Surrogate-model predictions for materials that may not exist (not simulated directly)

crystal; symmetry; theory; result
Zn15PtO16; Cm, #8; ML-r²SCANh; high-frequency dielectric constant 4.3
CaCeN2; R-3m, #166; ML-r²SCAN; optical dielectric constant calculated with r2SCAN 8
Cs2NdTbTe4; P-1; ML-r²SCAN; optical dielectric constant calculated with r2SCAN 5.8
Sr3B2N4; Immm, #71; ML-r²SCAN; high-frequency dielectric constant 4.1
Mn11TlIn7Cl28F3; P21212, #18; ML-r²SCAN+U+rVV10 and HSE06; high-frequency dielectric constant 3.6
LaAcO2Se; Pmmn, #59; ML-r²SCAN; optical dielectric constant calculated with r2SCAN 5.1
KGd2Sc2Bi4Cl15; P3m1; ML-r²SCAN; high-frequency dielectric constant 4.2
Zr31SbO64; I-4m2, #119; ML-r²SCAN; optical dielectric constant calculated with r2SCAN 5.1
CdGaMoO4; R3m; ML-HSE; high-frequency dielectric constant 4.6
Ba2Nb9PbF27; P-1; ML-r²SCAN; optical dielectric constant calculated with r2SCAN 3.4
KY3F10; Fm-3m, #225; ML-HSE; high-frequency dielectric constant 2.3
Na3Mo2Br9; P63/m, #176; ML-r²SCAN+U+rVV10 and HSE06; high-frequency dielectric constant 3.4